monoclinic Li2Pb2US6 (131) (C2/m, no. 12), from the bulk band edges by ML-DFT-HSE06 -> ionization energy 5.79 eV